Output of a DFT surrogate for known or invented materials (not first-principles results):

Formula  Space group  Method  Bulk modulus [GPa]
Sc2Nb12In12Sb11  P31m  ML-r²SCAN+rVV10  108